Predictions of a model fitted to DFT (not first-principles results)

Calculations on CF5TeSBr3 (space group P1) with ML-DFT-r2SCAN yield a r2SCAN gap without the coupling of 2.3 eV. Calculations on C19H18N2 (space group P-1) with ML-DFT-r2SCAN yield a r2SCAN gap without the coupling of 2.8 eV.